Estimates, from a fitted model

Columns: ML-estimated highest phonon frequency [cm⁻¹]; ML-estimated energy of formation [eV/atom]; ML-estimated volume per atom [Å³]
SnCs3F7: 517 -2.96 21
As0.2Ge0.8: 288 0.01 22
CdSbS3: 343 -0.43 24
BiSc3F12: 583 -3.70 14.3
Y5As3: 225 -1.38 25
LiBr0.84Cl0.16: 208 -1.86 20
AuS2NCl4: 1142 -0.08 25
RbSbC2: 1563 0.22 29
InAsSe2O: 599 -0.72 23
YAuN2: 756 -0.74 14.6
K4LaO4 (P-1): 509 -2.08 21
Sn2Sr5N6: 618 -0.72 18.2
Cs0.98Ca0.02FeMn0.02Zn0.01S1.98: 420 -1.04 29
Cu3S3BrCl: 398 -0.41 20
Sn3AsO4F3: 842 -1.94 16.7
VLiOF4: 991 -2.84 12.2
AgCO: 1849 -0.33 13.6
YbLi3Br6: 273 -1.95 26
Pd4Cu7 (No. 156): 239 -0.12 13.0
BaHBrO: 2406 -2.26 21
Ca1.8Zn0.2GaMoS5.05: 422 -1.45 21
CrNdO2: 526 -2.73 13.7
Y2B5F21: 1039 -3.49 13.4
Sn2MgTe3: 169 -0.52 30
Fe2AgK (No. 131): 301 0.23 23
CuCaMg2S4: 382 -1.52 19.4
Cs2BaAs2S7: 460 -0.98 30
SrGaGeH: 1143 -0.48 19.6
Fe4Gd3LaO12 (No. 155): 663 -2.84 11.8
KErGeO4: 819 -2.80 15.2
NaCa2ReO6: 821 -2.52 12.4
PtMn3Li2O8: 646 -1.81 10.2